Surrogate-model predictions

ML-r²SCAN+rVV10 gives F-43m ZnTe(100) on R-3m KSmS2(10-14) a work of separation of 0.61 J m-2.
ML-r²SCAN+rVV10 gives SrN2O6(100) (Pa-3)/PbTiO3(100) (Pm-3m) a work of separation of 0.59 J m-2.